Estimates, from a fitted model

For each compound: ML-estimated static dielectric constant; ML-estimated fundamental band gap [electron volts]; ML-estimated melting temperature [K]; ML-estimated formation enthalpy [eV/atom]; ML-estimated Young's modulus E [GPa]
NdClSe, 15.5, 2.34, 1546, -2.4, 80
Ba2Ho0.7Y0.3NbLa0.018O6.036, 41.7, 3.83, 2543, -3.4, 202
Na0.72K0.28PO3, 6.0, 6.97, 980, -2.5, 52
Gd6Y5Co3O21, 15.8, 2.79, 2213, -3.4, 184
PbTi0.69Hf0.31O3, 246, 3.76, 1442, -2.6, 114
GdH3S3, 12.3, 3.38, 786, -1.0, 45.8
Tb3Si2O7Cl3, 9.4, 6.33, 1725, -3.4, 113
Ca0.47Sr0.53MnO3 (Pnma), 37.5, 1.47, 1888, -2.6, 235
Ba2LaTaO6, 39.7, 4.48, 2558, -3.4, 126
Si0.85Ge0.15O2, 4.98, 7.46, 1352, -3.0, 89
CrAgSn2Te2Se2, 27.1, 0.31, 947, -0.34, 42.3
Lu2Te3, 16.3, 1.22, 1809, -1.5, 58
Sr2CdGe2O7, 9.6, 4.43, 1678, -2.4, 92
Sr2NiGe2O7, 9.1, 4.02, 1862, -2.4, 98
MgMoAs2F18, 4.24, 5.07, 368, -2.5, 24.3
Sn2CrO5, 15.0, 2.33, 1736, -2.0, 176
Fe2PtHfO6, 20.3, 1.48, 1717, -2.0, 206
SrCaGeO4, 10.1, 5.21, 2014, -2.9, 115
Sr5Ta1.9Nb2.1O15, 35.6, 4.05, 2049, -3.3, 171
TmSnAgO4, 13.4, 3.01, 1580, -2.3, 119
Tb6Co2SiO13, 14.2, 3.00, 2079, -3.3, 162
Zn0.64Mg0.36Ga2O4, 9.7, 4.65, 1947, -2.3, 216
K4Fe3Ge4BiSe16, 12.2, 1.29, 897, -0.65, 26.8
LaNO6Ti, 16.0, 3.61, 1404, -2.3, 91
Ti0.2Sn0.8PbO3, 131, 3.46, 1383, -1.8, 127
Ca3YbTaNb2O12, 30.0, 3.66, 2148, -3.4, 194
BiYbO3, 30.2, 3.29, 1882, -2.6, 133
NbPS4, 11.2, 1.71, 993, -0.68, 36.6
TiNbHoO6, 25.6, 3.66, 2006, -3.4, 185
SrCu2Ge2O7, 8.4, 2.70, 1593, -1.8, 89
H2O0.9Te0.1, 5.3, 4.73, 391, -0.9, 23.2
Yb3Hf3Ta3TiO20, 23.4, 3.90, 2296, -3.6, 219